These notes report only estimates from a machine-learned model of what the named methods would give, not calculations or measurements. Some random noise has been added.

The short answer is that the surrogate r2SCAN relaxed adhesion energy (work per area to split the interface, minimized over which surface keeps the impurity) for a layer of In(101) on a substrate of HfN(001) with an amount of chlorine equivalent to 1.25 ML sandwiched between them (remark: not checked against measurements) is 1.1 J m⁻².
For the W(110)/Ti5Si3(10-10) interface with 13.2 oxygen atoms per square nanometre (remark: this method has passed no lab check, and failed one on pairs that react), the surrogate r2SCAN+rVV10 relaxed film-substrate work of separation is 1.4 J m⁻².
Using surrogate HSE06, we find that the total association energy (energy released when the vacancy and all dopants come together, all species neutral) for a vacancy whose nearest neighbours include two Si and two P in diamond-cubic germanium is 2.54 eV.
Within the surrogate HSE06 approximation, the complex binding energy for neutral defects (positive = bound) for a complex of Sc incorporated on the Si sublattice and Pt incorporated on the Si sublattice in Si2N2O (Cmc21) takes the value 0.6 eV.
Surrogate r2SCAN dopant segregation energy (positive if the dopant prefers the semiconductor interior to every interface site) for carbon at a site normally held by Si placed at the Ag3Sn (relaxed from COD 9011118)-on-Si(001) interface (remark: an idealized interface): -0.3 eV.
